Note: every value here is a machine-learned estimate of the named method's result; none was calculated or measured. Some random noise has been added.

For a system consisting of a defect pair of Sb on the Te site and Li on the Cd site in zinc blende CdTe, the ML-estimated DFT-HSE06 binding energy (positive if they attract) (between neutral defects) is -0.23 eV.
Our ML-estimated DFT-r2SCAN estimate of the work of separation after relaxation for a film of silver (001) on C40-type tantalum disilicide (11-21) with B impurities at 6.1e14 cm⁻² at the interface (remark: not checked against measurements) is 1.62 J/m².
In this work, the dopant segregation energy for a substitutional Se atom at the interface of silicon (110) with an overlayer of ScAg (relaxed from COD 1509537) (remark: an idealized interface) at the ML-estimated DFT-r2SCAN level is -4.2 eV.
In this work, the interfacial work of separation (both surfaces relaxed, impurity retained by the one that binds it more strongly) for cobalt (0001) bonded to Ti-ended tetragonal perovskite-type lead titanate (100) with Ti at a coverage of 1/4 ML in between (remark: not checked against measurements) at the ML-estimated DFT-r2SCAN level is 2.7 J/m².
Turning to nickel monoaluminide (110) on VSi-ended A15-type trivanadium silicide (001) with a sheet density of 3.8e14 Si atoms per cm² between them (remark: this method has passed no lab check, and failed one on pairs that react), the ML-estimated r2SCAN+rVV10 interfacial work of separation amounts to 2.69 J/m².
The ML-estimated DFT-r2SCAN number for the relaxed interfacial work of separation of an overlayer of nickel monoaluminide (110) on FeSi-type cobalt monosilicide (001) with Cl at an areal density of 8.7 nm^-2 at the buried interface (remark: not checked against measurements) is about 0.3 J/m².
Evaluating the pair binding energy (energy released on pairing) for neutral pair from neutral constituents for the H_O–Bᵢ complex in cubic MgO (Fm3̄m, no. 225) with ML-estimated DFT-HSE06 gives 4.6 eV.
In the case of the C interstitial trapped by the vacancy-centred BeV cluster in diamond cubic silicon (remark: all defects neutral), the stepwise interstitial binding energy from ML-estimated DFT-HSE06 is 5.6 eV.
ML-estimated DFT-HSE06 puts the binding energy of the complex (positive if bound) for neutral pair from neutral constituents for a pair made of a substitutional Cl impurity at the O site and a vanadium interstitial defect in cubic scandium oxide at about -0.75 eV.
As for In substituting for Si located at the SiGe (110)/aluminum boundary (remark: an idealized interface), the segregation energy (minimum dopant energy over interface sites minus its energy within the semiconductor) with ML-estimated DFT-r2SCAN comes out at -0.5 eV.
Turning to the SbAlV complex in diamond-cubic Ge, the ML-estimated DFT-HSE06 total binding energy (neutral cluster relative to all its separate neutral parts, positive if bound) amounts to 2.4 eV.
Going by ML-estimated DFT-HSE06, the association energy (neutral pair from neutral constituents, isolated defects minus complex) for a substitutional scandium atom adjacent to a nitrogen interstitial defect in diamond cubic Si (Fd-3m, #227) should be about 2.5 eV.
In the ML-estimated DFT-HSE06 description of the Te–In complex (Te_{Sb}–In_{Ga}) in zinc-blende gallium antimonide, the E_b (neutral pair from neutral constituents, energy cost of separating the pair) is 0.5 eV.
Estimated segregation energy (negative when the best interface site is more stable than a site inside the semiconductor) for the zirconium disilicide/germanium (110) interface with an interstitial S atom (remark: an idealized interface) (ML-estimated DFT-r2SCAN): about -3.3 eV.
The ML-estimated DFT-r2SCAN value of the interface segregation energy for Al on the Si sublattice at the zirconium disilicide (C49)/SiGe (110) interface (remark: an idealized interface) is about -0.5 eV.
The ML-estimated DFT-HSE06 prediction for the interstitial trapping energy of Zn at an interstitial site attached to a vacancy with four Mg on neighbouring lattice sites in Si-I (remark: all defects neutral) is 3.5 eV.
Entry for the Ru-In pair (Ru_i–In_Ge) in diamond-cubic germanium (Fd-3m, #227): ML-estimated DFT-HSE06 pair binding energy (neutral pair from neutral constituents, > 0 is attractive) = 1.3 eV.
The value we adopt for the ML-estimated DFT-HSE06 pair binding energy (energy cost of separating the pair) for neutral defects of the Bi_{Ge}-Cl_{i} complex in diamond-cubic Ge is about 0.1 eV.
